Estimates for ideal, clean interfaces

[ML-predicted r²SCAN+rVV10] Cu₆Sn₅(001) (C2/c)/SrSiO₃(111̄) (C2/c) interface (remark: this method failed a lab check: work of separation): work of separation = 0.6 J/m²
[ML-predicted r²SCAN+rVV10] Pm-3m YbPd(111) on Pm-3m RuAl(110): work of separation = 3 J/m²
[ML-predicted r²SCAN+rVV10] I4/m Nb5Te4(110) on Cmcm HfSi2(010): work of separation = 1.9 J/m²
[ML-predicted r²SCAN+rVV10] NdZn(111) (Pm3̄m)/NdCd(111) (Pm3̄m) interface: work of separation = 2.8 J/m²
[ML-predicted r²SCAN+rVV10] Nb(110) in contact with LaAlO₃(112̄0) (remark: this method failed a lab check: a work of adhesion's change between two substrates): work of separation = 2 J/m²
[ML-predicted r²SCAN+rVV10] Fm-3m YPo(100) on I4/mcm CuAl2(101): work of separation = 1.4 J/m²
[ML-predicted r²SCAN+rVV10] MgPd(110) (Pm3̄m)/Na₂HgO₂(110) (I4/mmm) interface (remark: this method failed a lab check: work of separation): work of separation = 1.7 J/m²
[ML-predicted r²SCAN+rVV10] ZrB₂(101̄1) (P6/mmm)/Ta₄AlC₃(0001) (P6₃/mmc) interface: work of separation = 4.3 J/m²
[ML-predicted r²SCAN+rVV10] Im-3m Cr(110) on P-3m1 CaCd2P2(10-11) (remark: this method failed a lab check: work of separation): work of separation = 2.2 J/m²
[ML-predicted r²SCAN+rVV10] MoO₃(100) (Pnma)/BaZrN₂(001) (P4/nmm) interface: work of separation = 1.2 J/m²
[ML-predicted r²SCAN+rVV10] Fm-3m YB12(110) on R3c BiAlO3(11-20) (remark: this method failed a lab check: work of separation): work of separation = 2.8 J/m²
[ML-predicted r²SCAN+rVV10] F-43m SiC(100) on P42/mnm FeGa3(001): work of separation = 4.2 J/m²